Approximate values from a learned model for real and hypothetical materials (not first-principles results)

formula	theory	Schottky barrier height for electrons [eV]
Sc2Si2O7 (111)/Sc (0001) interface	ML-r²SCAN+rVV10 with HSE06 band edges	1.4